# Machine-learning estimates (not simulated directly)

TaInBa2O6 [Fm-3m] | ML-r2SCAN + spin-orbit coupling | SOC-induced spin-splitting parameter α (conduction band): 0.0000 eV Å
Cs4RuH6 [R-3c] | ML-r2SCAN + spin-orbit coupling | SOC-induced spin-splitting parameter α (conduction band): 0.0000 eV Å
Bi6MgO16Se2 [C2] | ML-r2SCAN + spin-orbit coupling | SOC-induced spin-splitting parameter α (conduction band): 0.2817 eV Å
InNa4F7 [P-1] | ML-r2SCAN + spin-orbit coupling | SOC-induced spin-splitting parameter α (conduction band): 0.0000 eV Å
NbSeBr6F2 [C2/m] | ML-r2SCAN + spin-orbit coupling | SOC-induced spin-splitting parameter α (conduction band): 0.0000 eV Å
C8H8N4S [P-1] | ML-r2SCAN + spin-orbit coupling | SOC-induced spin-splitting parameter α (conduction band): 0.0000 eV Å
NbTaSi2N6 [P2_1] | ML-r2SCAN + spin-orbit coupling | SOC-induced spin-splitting parameter α (conduction band): 0.0842 eV Å
P3O2F5 [P2/c] | ML-r2SCAN + spin-orbit coupling | SOC-induced spin-splitting parameter α (conduction band): 0.0000 eV Å
AgK2Cl3 [Pnma] | ML-r2SCAN + spin-orbit coupling | SOC-induced spin-splitting parameter α (conduction band): 0.0000 eV Å
SrCs3Te3 [C2/c] | ML-r2SCAN + spin-orbit coupling | SOC-induced spin-splitting parameter α (conduction band): 0.0000 eV Å
C13H11BrF2O [P-1] | ML-r2SCAN + spin-orbit coupling | SOC-induced spin-splitting parameter α (conduction band): 0.0000 eV Å
PtIn2Se4 [I4/m] | ML-r2SCAN + spin-orbit coupling | SOC-induced spin-splitting parameter α (conduction band): 0.0000 eV Å
Cs3Y2BiTe6 [C2/m] | ML-r2SCAN + spin-orbit coupling | SOC-induced spin-splitting parameter α (conduction band): 0.0000 eV Å
MoZnCa2O6 [R3] | ML-r2SCAN + spin-orbit coupling | SOC-induced spin-splitting parameter α (conduction band): 0.1041 eV Å
Ag2S2O5 [Cm] | ML-r2SCAN + spin-orbit coupling | SOC-induced spin-splitting parameter α (conduction band): 0.0708 eV Å
RaCaF4 [I41/amd] | ML-r2SCAN + spin-orbit coupling | SOC-induced spin-splitting parameter α (conduction band): 0.0000 eV Å
C13H12O2S2 [P2_1] | ML-r2SCAN + spin-orbit coupling | SOC-induced spin-splitting parameter α (conduction band): 0.0311 eV Å
CdCu2GeS2Se2 [Fmm2] | ML-r2SCAN + spin-orbit coupling | SOC-induced spin-splitting parameter α (conduction band): 0.3870 eV Å
WTi3Be4O13 [R3m] | ML-r2SCAN + spin-orbit coupling | SOC-induced spin-splitting parameter α (conduction band): 0.0890 eV Å
RuIn14LiO24 [P-1] | ML-r2SCAN + spin-orbit coupling | SOC-induced spin-splitting parameter α (conduction band): 0.0000 eV Å
Mg6N3Br2Cl [Cm] | ML-r2SCAN + spin-orbit coupling | SOC-induced spin-splitting parameter α (conduction band): 0.0562 eV Å
CaBAsO5 [P3_1] | ML-r2SCAN + spin-orbit coupling | SOC-induced spin-splitting parameter α (conduction band): 0.0524 eV Å
Pt2RhSe3O12 [I-4] | ML-r2SCAN + spin-orbit coupling | SOC-induced spin-splitting parameter α (conduction band): 0.1430 eV Å
C12H17FeK4O18 [P-1] | ML-r2SCAN + spin-orbit coupling | SOC-induced spin-splitting parameter α (conduction band): 0.0000 eV Å
AgSnF5 [C2/c] | ML-r2SCAN + spin-orbit coupling | SOC-induced spin-splitting parameter α (conduction band): 0.0000 eV Å
Bi2GdSeS2O9F3 [Pm] | ML-r2SCAN + spin-orbit coupling | SOC-induced spin-splitting parameter α (conduction band): 0.5524 eV Å
CaZnO2 [R-3m] | ML-r2SCAN + spin-orbit coupling | SOC-induced spin-splitting parameter α (conduction band): 0.0000 eV Å
Ta3Bi2RbCs2O12 [Cm] | ML-r2SCAN + spin-orbit coupling | SOC-induced spin-splitting parameter α (conduction band): 0.2511 eV Å
BiAg2Cs4As [Amm2] | ML-r2SCAN + spin-orbit coupling | SOC-induced spin-splitting parameter α (conduction band): 0.1778 eV Å
InBiBa2S5 [Cmc2_1] | ML-r2SCAN + spin-orbit coupling | SOC-induced spin-splitting parameter α (conduction band): 0.2767 eV Å
CaNa2I4 [Cmmm] | ML-r2SCAN + spin-orbit coupling | SOC-induced spin-splitting parameter α (conduction band): 0.0000 eV Å
ZrSc3Cs3Se8 [R-3m] | ML-r2SCAN + spin-orbit coupling | SOC-induced spin-splitting parameter α (conduction band): 0.0000 eV Å